# Surrogate-model predictions for materials that may not exist

TiIr3 [Pm-3m] was studied in ML-DFT (r2SCAN), where its zero-point vibrational energy equals 30 meV per atom.

Tl2GeCoO6 [P21/c] was studied in ML-DFT (r2SCAN), where its zero-point vibrational energy equals 59 meV per atom.